Formula, Symmetry, System, Functional, Remark, Result
HgSe, P3121, interstitial H, "an ML model of the study of a defect (r²SCAN+rVV10, against HSE06's band edges)", further charges may be stable, "defect's formation energy in mid-gap, under the growth that favours it 1.17 eV"
YCuNiS4, Pm, -, ML-r²SCAN+rVV10, -, plasma frequency 1.16 eV
(001)-oriented Ba₂C₂At surface, "C2/c, #15", -, ML-r²SCAN+rVV10, -, surface energy 0.42 J/m²
Ge₆H₃ONCl₄, "P-1, #2", -, ML-r²SCAN+rVV10, -, hole mass 1.83 m_e
Fr₂Cs₂H₂ClF, "P1, #1", -, ML-r²SCAN and r²SCAN+rVV10, -, static permittivity 7.3
TaNi₄Ag, "C2/m, #12", -, ML-r2SCAN, -, energy of formation -0.09 eV per atom
NiCa₂GeN, "P-43n, #218", -, ML-r2SCAN, -, energy of formation -0.68 eV per atom
Ti₃SiC₂(0001) grown on Hf₂S(10-12), -, -, ML-r²SCAN+rVV10, this method failed a lab check, work of separation 3.96 J/m²
Er₃Si₂Ni₂Au₂, "Cmmm, #65", -, ML-r2SCAN, -, energy of formation -0.84 eV per atom
LaGaO₃/PbZrₓSn₁₋ₓO₃ (x = 0.5) heterojunction (substrate: Ca₀.₅Pb₀.₅Zr₀.₅Ge₀.₅O₃(001)), -, -, an ML model of a dielectric-dependent hybrid with spin–orbit coupling, this method failed a lab check, hole barrier from the first layer into the second -0.76 eV
MgAu₂ZnAl, "P3m1, #156", -, ML-r2SCAN, -, energy of formation -0.43 eV per atom
Au2O3, Fdd2, Sm on Au's site, ML-HSE06, further charges may be stable; 4f levels left out, transition level above valence band (+1/0) 0.46 eV